Approximate values from a learned model for possibly hypothetical materials (not calculations).

We ran ML-r2SCAN+rVV10 on HgNp$_2$Br$_6$ (P$\bar{4}$2$_1$m, No. 113) and found that its effective mass (holes) is 10.5 m_0.
When BaHg2Zn2S5 (P2221) is calculated with ML-r2SCAN+rVV10, the effective mass (holes) is 1.10 m_0.
When C$_3$H$_2$CuN$_7$ (P2$_1$/c, No. 14) is calculated with ML-r2SCAN+rVV10, the effective mass (holes) is 7.1 m_0.
When Cu3Zn2O5 (C2) is calculated with ML-DFT-r2SCAN, the effective mass (holes) is 2.44 m_0.
When BaCa3ZnCd3Se8 (C2/c) is calculated with ML-r2SCAN+rVV10, the effective mass (holes) is 1.03 m_0.
We ran ML-r2SCAN+rVV10 on CsK$_3$Rb$_2$Cl$_6$ (Pmm2, No. 25) and found that its effective mass (holes) is 4.1 m_0.
When BiMoO$_4$F (C2/m, No. 12) is calculated with ML-DFT-r2SCAN, the effective mass (holes) is 1.73 m_0.
When Ca$_6$Mg$_2$Sc$_6$Al$_4$Si$_3$O$_{29}$ (P2$_1$, No. 4) is calculated with ML-DFT-r2SCAN, the effective mass (holes) is 8.1 m_0.
When C$_{18}$H$_{19}$Au (Aea2, No. 41) is calculated with ML-r2SCAN+rVV10, the effective mass (holes) is 4.3 m_0.
We ran ML-r2SCAN+U, without spin-orbit coupling, averaged at 300 K, over all directions on Sc2UO6 (P42/mnm) and found that its average hole effective mass is 2.18 m_0.
We ran ML-DFT-r2SCAN on trigonal KRb3YTl2H9 (#164) and found that its effective mass (holes) is 0.67 m_0.
We ran ML-DFT-r2SCAN on Ag$_2$PtZrF$_8$ (I$\bar{4}$, No. 82) and found that its effective mass (holes) is 9.7 m_0.
We ran ML-r2SCAN+U on SnGeVO$_6$ (P4$_2$nm, No. 102) and found that its effective mass (holes) is 8.8 m_0.
We ran ML-DFT-r2SCAN on Gd$_2$Zn$_2$O$_5$ (C2/m, No. 12) and found that its effective mass (holes) is 1.44 m_0.
When Pb$_2$Mn$_3$(HPO$_4$)$_2$(PO$_4$)$_2$ (P2$_1$/c, No. 14) is calculated with ML-r2SCAN+U, the effective mass (holes) is 16.7 m_0.
We ran ML-r2SCAN+rVV10 on K$_2$BiScSe$_4$ (P$\bar{1}$, No. 2) and found that its effective mass (holes) is 0.90 m_0.
When CaNi$_5$SnO$_9$ (C2, No. 5) is calculated with ML-r2SCAN+U, the effective mass (holes) is 3.3 m_0.
We ran ML-HSE06 with spin-orbit coupling where it matters, averaged at 300 K, over all directions on Ba$_2$CaTh$_3$As$_2$P$_4$ (Cc, No. 9) and found that its HSE06 mean hole effective mass m$_h$* is 0.73 m_0.
When MgHfWO$_6$ (P4$_2$nm, No. 102) is calculated with ML-DFT-r2SCAN, the effective mass (holes) is 2.12 m_0.
We ran ML-DFT-r2SCAN on CH2O2F2·HF (P21) and found that its effective mass (holes) is 16.5 m_0.
When C$_{10}$H$_{14}$CaN$_4$O$_8$ (P$\bar{1}$, No. 2) is calculated with ML-r2SCAN+rVV10, the effective mass (holes) is 12.4 m_0.
When NaMnZr$_2$F$_{11}$ (C2/m, No. 12) is calculated with ML-r2SCAN+U, the effective mass (holes) is 33 m_0.
We ran ML-r2SCAN+rVV10 on Ca$_3$Be$_6$Si$_2$As$_8$ (C2, No. 5) and found that its effective mass (holes) is 0.45 m_0.
We ran ML-r2SCAN+rVV10 on Hg(NO3)2 (P-1) and found that its effective mass (holes) is 2.83 m_0.
When LiAg$_2$P$_3$S$_9$ (C2/m, No. 12) is calculated with ML-r2SCAN+rVV10, the effective mass (holes) is 1.94 m_0.
We ran ML-r2SCAN+rVV10 on lanthanum sulfoiodide (Pmmn, No. 59) and found that its effective mass (holes) is 1.38 m_0.
When C$_{17}$K$_{15}$ClN$_2$O$_3$ (P$\bar{1}$, No. 2) is calculated with ML-r2SCAN+rVV10, the effective mass (holes) is 10.4 m_0.
We ran ML-DFT-r2SCAN on LiCaGdF$_6$ (P3, No. 143) and found that its effective mass (holes) is 12.3 m_0.
We ran ML-r2SCAN+rVV10 on Pb$_3$Te$_2$Br$_2$ (R$\bar{3}$m, No. 166) and found that its effective mass (holes) is 0.39 m_0.
When Ba$_3$Si$_2$O$_7$ (P6$_3$/mmc, No. 194) is calculated with ML-DFT-r2SCAN, the effective mass (holes) is 2.84 m_0.
We ran ML-r2SCAN+rVV10 on K4Na2Pr3ScS11 (I41/amd) and found that its effective mass (holes) is 1.76 m_0.
When MgSnAs$_2$ (I$\bar{4}$2d, No. 122) is calculated with ML-HSE06 with spin-orbit coupling where it matters, averaged at 300 K, over all directions, the HSE06 mean hole effective mass m$_h$* is 0.46 m_0.